## orthorhombic NiSi (001)/tetragonal Ba2OTe (001) junction
ML-r2SCAN+rVV10 results
remark: this method failed a lab check
work of separation: 0.75 J/m²